Crystal, Space group, Theory, IP [eV]
(001)-oriented monoclinic Mg3ZnAs2N6 surface, P2_1, ML-r2SCAN+rVV10, 5.19